Task: estimate the ML-r2SCAN+U shifted to the HSE06 gap result for AlCoF6 (No. 148).
Answer: refractive index along the c axis at 589 nm 1.56

Task: estimate the ML-r2SCAN+U shifted to the HSE06 gap result for Ni2O5Sn (No. 12).
Answer: refractive index along the c axis at 589 nm 2.50

Task: estimate the ML-r2SCAN shifted to the HSE06 gap result for Fr3LiAg4Pb2F14 (I-4).
Answer: refractive index along the c axis at 589 nm 1.66

Q: What does ML-r2SCAN shifted to the HSE06 gap give for HgPdS2 (R-3m)?
A: The refractive index along the c axis at 589 nm is 4.45.

Q: What does ML-r2SCAN shifted to the HSE06 gap give for Ba3(AsSe4)(AsO4) (P-1)?
A: The refractive index along the c axis at 589 nm is 2.33.

Task: estimate the ML-r2SCAN shifted to the HSE06 gap result for AgS3ScSr (No. 63).
Answer: refractive index along the c axis at 589 nm 2.78

Q: What does ML-r2SCAN shifted to the HSE06 gap give for Li2S3Si (No. 36)?
A: The refractive index along the c axis at 589 nm is 2.13.

Task: estimate the ML-r2SCAN+rVV10 shifted to the HSE06 gap result for Bi16Ca16Mg7Ti (No. 1).
Answer: refractive index along the c axis at 589 nm 3.79

Task: estimate the ML-r2SCAN shifted to the HSE06 gap result for LaNbO6Th (No. 163).
Answer: refractive index along the c axis at 589 nm 2.05

Task: estimate the ML-r2SCAN shifted to the HSE06 gap+SOC result for AgAuCl6Tl2 (No. 139).
Answer: refractive index along the c axis at 589 nm 2.10

Q: What does ML-r2SCAN+U shifted to the HSE06 gap give for CF2Mg2O3 (No. 15)?
A: The refractive index along the c axis at 589 nm is 1.51.

Task: estimate the ML-r2SCAN+rVV10 shifted to the HSE06 gap result for Cs2PbBr2F2 (I4/mmm).
Answer: refractive index along the c axis at 589 nm 1.81